Estimates from a network trained on simulations for materials that may not exist (not calculations).

ML-r2SCAN meta-GGA run on orthorhombic Rb2Pr6Sc2C7O27 in Fmm2 finished: optical permittivity ε_opt = 3.27
ML-r2SCAN with HSE06 band edges run on hexagonal Ba6AlN5 in P63/mcm, V_N defect (remark: further charges may be stable) finished: (0/+) level relative to the valence band maximum = 1.24 eV
ML-r2SCAN meta-GGA run on monoclinic LuAl7N8 in Cm finished: optical permittivity ε_opt = 4.57
ML-r2SCAN meta-GGA run on monoclinic Ba6InSi2 in P21 finished: bulk modulus B0 = 18.2 GPa
ML-r2SCAN+U run on monoclinic Sc7Fe5Cu2O16 in C2/m finished: E_f = -2.73 eV/atom
ML-r2SCAN+rVV10 with HSE06 band edges run on trigonal MgBe2N2(10-11) on a trigonal SrMg2Bi2(0001) substrate finished: valence band offset (MgBe2N2 relative to SrMg2Bi2) = -2.17 eV
ML-r2SCAN+rVV10 run on monoclinic Ba3In2Se6 in C2/c finished: bulk modulus B0 = 31.8 GPa
ML-r2SCAN+rVV10 run on monoclinic Cu2ZrSe3 in P21/m finished: E_f = -0.84 eV/atom
ML-r2SCAN meta-GGA run on amorphous SiO2/HfO2 interface modified by an oxide layer of 75 at.% Mg and 25 at.% Al on a cation basis (remark: a learned potential made the glass; this method failed a lab check; the HfO2 is largely crystalline) finished: shift in threshold voltage = -0.254 V
ML-r2SCAN+rVV10 with HSE06 band edges run on orthorhombic BaPdSe2 in Cmcm, Se_i defect, under the most favorable growth conditions for the defect (remark: further charges may be stable) finished: formation energy (EF = Eg/2) = 1.00 eV
ML-HSE06 + SOC run on In0.3125Al0.4375Ga0.25P/In0.125Ga0.875Sb on InP0.75Sb0.25(001) (remark: this method failed a lab check) finished: valence band offset (In0.3125Al0.4375Ga0.25P relative to In0.125Ga0.875Sb) = -0.97 eV
ML-r2SCAN meta-GGA run on orthorhombic Rh3Sn4 in Pnma finished: E_f = -0.44 eV/atom
ML-HSE06 + SOC run on InxAl1−xSb (x = 0.375)/AlxGa1−xSb (x = 0.8125) heterojunction (substrate: In0.375Ga0.625Sb(001)) (remark: this method failed a lab check) finished: valence band offset (In0.375Al0.625Sb relative to Al0.8125Ga0.1875Sb) = 0.04 eV
ML-r2SCAN+rVV10 run on amorphous 76.5ZnO–19.8P2O5–3.7Ga2O3 (mol%) (remark: a learned potential made the glass) finished: density = 4.28 g/cm3
ML-r2SCAN+U run on orthorhombic CoMoTeO6 in P21212 finished: electron effective mass m* = 2.09 m_e
ML-r2SCAN meta-GGA run on CeZr2Al6 in P6/mmm finished: plasma frequency ωp = 3.28 eV
an ML model of a dielectric-dependent hybrid + SOC run on AgNbO3/BaxSr1−xTiO3 (x = 0.5) heterojunction (substrate: SrTiO3(001)) (remark: this method failed a lab check) finished: valence band offset (AgNbO3 relative to Ba0.5Sr0.5TiO3) = 0.56 eV
ML-r2SCAN+rVV10 with HSE06 band edges run on Fdd2 Ag2O3(010) on Cmcm Ta3N5(001) finished: valence band offset (Ag2O3 relative to Ta3N5) = -0.88 eV
ML-HSE06 hybrid DFT run on orthorhombic Sc2CrN4(100) in Pnma, from the bulk band edges finished: E_vac − E_VBM = 5.63 eV
ML-r2SCAN+rVV10 run on cubic Mg3NF3(100)/cubic Ge(110) interface (remark: this method failed a lab check) finished: interfacial work of separation = 0.62 J/m^2
ML-HSE06 hybrid DFT run on orthorhombic In5K2Te2 in Cmce finished: estimated bandgap energy = 0.00 eV
ML-r2SCAN meta-GGA run on trigonal Ta3V4C3(01-12) in P-3m1 finished: meta-GGA (r2SCAN) adsorption energy for *O = -3.15 eV
ML-HSE06 hybrid DFT run on orthorhombic BaTeS3 in Pnma, F_S defect (remark: further charges may be stable) finished: (0/+) level relative to the valence band maximum = 1.33 eV
ML-r2SCAN meta-GGA run on orthorhombic BaPdZn11 in Pbca finished: plasma frequency ωp = 4.45 eV
ML-r2SCAN meta-GGA run on orthorhombic ordered Cd0.75Zn0.25S in Pmn21, V_S⁰ defect, sulfur chemical potential at its upper limit finished: formation enthalpy = 2.94 eV
ML-DFT (PBEsol) run on monoclinic K2UZrS4 in P2/m finished: elastic shear modulus = 31.3 GPa
ML-r2SCAN meta-GGA run on triclinic PtIn2Se5 in P-1 finished: E_f = -0.55 eV/atom
ML-r2SCAN meta-GGA run on CaLaCo4Ir4Au4 in Pnnm finished: plasma frequency ωp = 3.01 eV
ML-r2SCAN meta-GGA run on crystalline IrW gate on a-ZrO2 (remark: a learned potential made the glass; this method failed a lab check) finished: EWF = 4.37 eV
ML-r2SCAN meta-GGA run on CoReAl4 in P-3 finished: E_f = -0.30 eV/atom
ML-r2SCAN+rVV10 run on CaBeSi2Sb4 in I-4, at 300 K finished: κL (isotopically pure) = 1.73 W/(m·K)
an ML model of a dielectric-dependent hybrid + SOC run on β-Al0.5In0.25Ga1.25O3/β-Al0.5Ga1.5O3 on β-Al1.5Ga0.5O3(−201) (remark: this method failed a lab check) finished: conduction band offset (β-Al0.5Ga1.5O3 relative to β-Al0.5In0.25Ga1.25O3) = 0.18 eV